Estimated by a model fitted to DFT

Compound & Space group & Case & Functional & Result \\
\hline
tetragonal rutile SnO2 & - & defect pair of a Zn-on-Sn substitution and Na in an interstitial position & ML-predicted HSE06 & association energy (Zn_Sn⁻ + Na_i⁺ -> (Zn_Sn-Na_i)⁰, positive if bound) 0.99 eV \\
m-ZrO2 & - & defect pair of a Ca-on-Zr substitution and an In-on-Zr substitution & ML-estimated HSE06 & association energy (Ca_Zr⁰ + In_Zr⁻ -> (Ca_Zr-In_Zr)⁻, positive if bound) 0.57 eV \\
corundum (Al2O3) & - & defect pair of a Zr-on-Al substitution and N in an interstitial position & estimated HSE06 & association energy (Zr_Al⁺ + N_i⁰ -> (Zr_Al-N_i)⁺, positive if bound) 0.55 eV \\
cubic Y2O3 & - & defect pair of a Hf-on-Y substitution and a Ti-on-Y substitution & ML-HSE06 & association energy (Hf_Y⁺ + Ti_Y⁻ -> (Hf_Y-Ti_Y)⁰, positive if bound) 0.43 eV \\
quartz (SiO2) & P3221, trigonal & defect pair of an Ag-on-Si substitution and a P-on-O substitution & ML-estimated HSE06 & association energy (neutral defects, positive if bound) 6.66 eV \\
diamond cubic Si & Fd-3m & interstitial Cl next to interstitial vanadium (V, which isn't a vacancy) & ML-HSE06 & association energy (neutral defects, positive if bound) 1.41 eV \\
monoclinic HfO2 & P21/c & Al on Hf's site next to Fe on Hf's site & estimated HSE06 & association energy (n-type limit, EF = Ec, positive if bound) -0.18 eV \\
zincblende ZnS & - & defect pair of a Br-on-S substitution and C in an interstitial position & surrogate HSE06 & association energy (Br_S⁺ + C_i⁰ -> (Br_S-C_i)⁺, positive if bound) 0.36 eV \\
wurtzite AlN & P63mc & As on N's site next to S on N's site & estimated HSE06 & association energy (n-type limit, EF = Ec, positive if bound) 0.08 eV \\
cubic InP & F-43m, cubic & defect pair of a Cd-on-In substitution and a Li-on-In substitution & estimated HSE06 & association energy (EF = Ev + Eg/2, positive if bound) -0.41 eV \\
beta-Si3N4 & P63/m & As on N's site next to Zr on Si's site & ML-estimated HSE06 & association energy (neutral defects, positive if bound) -0.04 eV \\
rutile GeO2 & P42/mnm, tetragonal & defect pair of a Ca-on-Ge substitution and a Li-on-Ge substitution & ML-estimated HSE06 & association energy (Ca_Ge⁰ + Li_Ge⁻ -> (Ca_Ge-Li_Ge)⁻, positive if bound) 2.27 eV \\
InGaZnO4 & P2/m & Li on Ga's site next to Sn on Ga's site, an ordered alloy & ML-HSE06 & association energy (p-type limit, EF = Ev, positive if bound) -0.06 eV \\
C & Fd-3m, cubic & defect pair of a substitutional Zr atom and Cl in an interstitial position & estimated HSE06 & association energy (Zr_C⁰ + Cl_i⁺ -> (Zr_C-Cl_i)⁺, positive if bound) 1.35 eV \\
zinc-blende GaAs & F-43m & Al on Ga's site next to Li on Ga's site & ML-predicted HSE06 & association energy (neutral defects, positive if bound) 0.02 eV \\
zircon-type HfSiO4 & - & defect pair of a Cd-on-Si substitution and a Ni-on-Hf substitution & ML-HSE06 & association energy (Cd_Si²⁻ + Ni_Hf³⁻ -> (Cd_Si-Ni_Hf)⁵⁻, positive if bound) -1.42 eV \\